K(110) on PbWO4(001) (scheelite structure) by ML-r2SCAN+rVV10 with HSE06 band edges -> electron barrier 0.4 eV
film of Mg(0001) on TiO2-ended SrTiO3(001) by ML-r2SCAN+rVV10 with HSE06 band edges -> electron barrier 0.0 eV
film of Ni(111) on YAlO3(010) by ML-r2SCAN+rVV10 with HSE06 band edges -> electron barrier 4.1 eV
film of AgMg(110) on ZnWO4(010) by ML-r2SCAN+rVV10 with HSE06 band edges -> electron barrier 0.4 eV
film of Ga(010) on Y2Si2O7(110) by ML-r2SCAN+rVV10 with HSE06 band edges -> electron barrier 2.4 eV
Sb(0001) on SrMoO4(001) (scheelite structure) by ML-r2SCAN+rVV10 with HSE06 band edges -> electron barrier 1.3 eV
film of NiAl(110) on LaInO3(100) by ML-r2SCAN+rVV10 with HSE06 band edges -> electron barrier 1.2 eV
Sc(0001) on LiGaO2(010) (β-NaFeO2 structure) by ML-r2SCAN+rVV10 with HSE06 band edges -> electron barrier 0.6 eV
film of Ni(111) on BaO(110) by ML-r2SCAN+rVV10 with HSE06 band edges -> electron barrier 0.8 eV
film of Al(111) on PbWO4(101) by ML-r2SCAN+rVV10 with HSE06 band edges -> electron barrier 1.3 eV
film of Ru(0001) on Ca-ended CaSnO3(010) by ML-r2SCAN+rVV10 with HSE06 band edges -> electron barrier 0.6 eV
film of Ni(001) on CdF2(110) by ML-r2SCAN+rVV10 with HSE06 band edges -> electron barrier 0.5 eV
film of CuAu(101) on AlPO4(10−12) by ML-r2SCAN+rVV10 with HSE06 band edges -> electron barrier 3.2 eV
film of Ru(0001) on YVO4(110) by ML-r2SCAN+rVV10 with HSE06 band edges -> electron barrier 0.5 eV
film of Rh(001) on BaO(001) by ML-r2SCAN+rVV10 with HSE06 band edges -> electron barrier 1.4 eV
film of Ru(0001) on CaMoO4(001) by ML-r2SCAN+rVV10 with HSE06 band edges -> electron barrier 0.8 eV
film of Mg(0001) on CaO(110) by ML-r2SCAN+rVV10 with HSE06 band edges -> electron barrier 1.3 eV
film of Hf(0001) on MgAl2O4(001) by ML-r2SCAN+rVV10 with HSE06 band edges -> electron barrier 2.3 eV
film of Sb(0001) on La2SiO5(100) by ML-r2SCAN+rVV10 with HSE06 band edges -> electron barrier 3.7 eV
film of CuZn(110) on MgGa2O4(001) by ML-r2SCAN+rVV10 with HSE06 band edges -> electron barrier 1.7 eV
film of Cr(110) on SrHfO3(001) by ML-r2SCAN+rVV10 with HSE06 band edges -> electron barrier 1.3 eV
Zn(0001) on GaN(11−20) (wurtzite structure) by ML-r2SCAN+rVV10 with HSE06 band edges -> electron barrier 1.1 eV
film of Cu(111) on Sb2O3(100) by ML-r2SCAN+rVV10 with HSE06 band edges -> electron barrier 1.1 eV
film of Al(111) on Sr-ended SrZrO3(101) by ML-r2SCAN+rVV10 with HSE06 band edges -> electron barrier 0.9 eV
film of Ni(001) on CaZrO3(001) by ML-r2SCAN+rVV10 with HSE06 band edges -> electron barrier 1.9 eV
film of CuPd(110) on LiCl(001) by ML-r2SCAN+rVV10 with HSE06 band edges -> electron barrier 4.1 eV
film of Os(0001) on ZnGa2O4(001) by ML-r2SCAN+rVV10 with HSE06 band edges -> electron barrier 1.3 eV
film of Pd(111) on β-gallia-type Al2O3(100) by ML-r2SCAN+rVV10 with HSE06 band edges -> electron barrier 3.3 eV
film of W(110) on BaF2(111) by ML-r2SCAN+rVV10 with HSE06 band edges -> electron barrier 2.9 eV
Rh(111) on CuAlO2(01−12) (delafossite structure) by ML-r2SCAN+rVV10 with HSE06 band edges -> electron barrier 2.0 eV
film of Ce(111) on corundum-type Ga2O3(0001) by ML-r2SCAN+rVV10 with HSE06 band edges -> electron barrier 0.4 eV
film of Pd(001) on KTaO3(110) by ML-r2SCAN+rVV10 with HSE06 band edges -> electron barrier 0.2 eV